Estimates, from a fitted model

For each compound: ML-estimated hardness [GPa]; ML-estimated Debye characteristic temperature [kelvin]
Cu2Mg0.58Co0.42SnS4 | 2.94 290
Ca2VB2 | 5.7 420
Ti$_{0.609}$Sb$_{0.406}$S$_2$ | 1.47 280
Sr$_{0.98}$Li$_{0.02}$Ge | 2.93 260
Ti$_{0.82}$Nb$_{0.002}$Ta$_{0.098}$Al$_{1.08}$ | 4.46 510
CrMnFeCoGa$_4$ | 3.99 380
Ce$_{0.0769}$Fe$_{0.4077}$Si$_{0.4226}$Ga$_{0.0928}$ | 10.1 560
Co$_{1.08}$Rh$_{0.92}$P | 7.8 410
Cu0.92Co2.07S3.88Se0.12 | 4.87 360
Pt$_{0.7}$Rh$_{0.3}$Sb$_{0.57}$Bi$_{1.35}$ | 4.20 190
Al$_{0.57}$NTi$_{0.43}$ | 24.6 890
Nb11Ge8 | 8.9 420
Bi$_2$Ca$_2$Te$_2$S$_3$ | 1.04 210
AgCeBaSe$_3$ | 1.77 200
Ti$_{0.05}$Ta$_{0.95}$C$_{0.93}$ (Fm$\bar{3}$m) | 22.5 600
TeTa | 2.28 180